Values estimated by a neural network for known or invented materials:

We ran ML-r2SCAN on Sc₄Ta₆Al₃Ni₃₃ (P3̄m1) and found that its formation energy per atom is -0.40 eV per atom.

We ran ML-r2SCAN on ScZr3N2 (P-3m1) and found that its formation energy per atom is -1.35 eV per atom.

We ran ML-r2SCAN on cesium monosilicide (P4̄3n) and found that its formation energy per atom is -0.14 eV per atom.

When Y₆ZnCoS₆ (P3̄m1) is calculated with ML-r2SCAN, the formation energy per atom is -1.87 eV per atom.

We ran ML-r²SCAN+rVV10 on Na₂Li₄Tl₃Sb₃ (F4̄3m) and found that its formation energy per atom is -0.43 eV per atom.

We ran ML-r2SCAN on Ca₂Al₈In₉Ni₃Pt (Cm) and found that its formation energy per atom is -0.36 eV per atom.

We ran ML-r2SCAN on Hf₂GeSi (Pmma) and found that its formation energy per atom is -0.69 eV per atom.

When Ba₄Ag₂In (R3̄m) is calculated with ML-r2SCAN, the formation energy per atom is -0.26 eV per atom.

When Ra₂ZnTeO₆ (P1̄) is calculated with ML-r2SCAN, the formation energy per atom is -2.11 eV per atom.

When Zr₃PdZn₂ (P4/mmm) is calculated with ML-r2SCAN, the formation energy per atom is -0.40 eV per atom.

We ran ML-r2SCAN on CrNiPd₁₄ (Amm2) and found that its formation energy per atom is -0.02 eV per atom.

When La₃Al₂CrO₉ (C2) is calculated with ML-r2SCAN, the formation energy per atom is -3.48 eV per atom.